## KBaPO4 in P21/c
ML-r2SCAN+SOC results
spin-splitting coefficient αCB: 0.000 eV Å

## Rb5UMnAlO8 in P-1
ML-r2SCAN+U shifted to the HSE06 gap results
direct absorption coefficient at 589 nm: 0 per μm

## TbSb3Se6 in P21/m
ML-r2SCAN+SOC results
VB spin splitting: 0.0 meV

## LaZr5Ni6 in Cmmm
ML-r²SCAN results
Fermi-level spin polarization: 3 %